Vacancy-mediated thallium self-diffusion in TlAc$_2$PaS$_6$ in R3 (ion charge: 3, path: the easiest) was studied in ML-r2SCAN+rVV10 on a learned potential's paths, where its E$_{mig}$ equals 1.05 eV.
CaGe$_4$O$_9$ in P-6c2 was studied in ML-r2SCAN meta-GGA, where its K$_0$ equals 118 GPa.
Ca$_2$VIrO$_6$ (10-1) in P2$_1$/c was studied in ML-r2SCAN meta-GGA, where its surface energy equals 1.39 J m-2.
CePtNi (101) in Pnma was studied in ML-r2SCAN meta-GGA, where its surface energy equals 1.16 J m-2.
Mn$_2$FeNiB$_4$ (001) in Pmma was studied in ML-r2SCAN meta-GGA, where its surface energy equals 2.30 J m-2.
Within ML-r2SCAN+rVV10, Ho$_2$CrO$_2$S$_4$ in P2$_1$/m (remark: 4f levels left out) is found to have a predicted band-gap energy of 0.14 eV.
Ba$_8$Co$_5$Ge$_7$O$_{28}$ in P1 was studied in ML-r2SCAN+U (remark: without LO-TO splitting), where its highest phonon wavenumber at q = 0 (without LO–TO splitting) equals 828 cm-1.
melt-quenched amorphous TiTaLaO$_x$ (Ti:Ta:La = 58:22:20) was studied in ML-r2SCAN with HSE06's shift (remark: a learned potential made the glass; this method failed a lab check), where its predicted optical gap E$_{opt}$ from Tauc extrapolation equals 4.26 eV.
melt-quenched amorphous Hf–S (13 at.% Hf and 87 at.% S) was studied in ML-r2SCAN+rVV10 (remark: a learned potential made the glass), where its formation energy E$_f$ equals -0.37 eV/atom.
Hf$_7$IrO$_{16}$ in P1 was studied in ML-r2SCAN meta-GGA, where its formation energy from the elements equals -3.38 eV/atom.
a-SiO$_2$/a-HfO$_2$ (oxide layer: 50% Eu + 50% Ge) was studied in ML-r2SCAN meta-GGA (remark: a learned potential made the glass; this method failed a lab check; the HfO2 is largely crystalline), where its threshold voltage shift equals -0.279 V.
ThBSi$_2$ in P-3m1 was studied in ML-r2SCAN, from the Fermi surface, where its ⟨ħω_p⟩ equals 4.36 eV.
Within ML-r2SCAN meta-GGA, Cu$_2$GeTeS$_2$ in Imm2 is found to have a formation energy from the elements of -0.30 eV/atom.
Within ML-r2SCAN meta-GGA, MgPbCl$_2$F$_2$ (103) in P4mm is found to have a surface energy of 0.37 J m-2.
VInNiSb4Pt9 in P-6m2 was studied in ML-r2SCAN meta-GGA, where its average linear thermal expansion coefficient at 300 K equals 11.3 10⁻⁶/K.
Within ML-r2SCAN+rVV10, C$_2$H$_5$AsS in P2$_1$/c is found to have an electron effective mass m* of 1.28 m₀.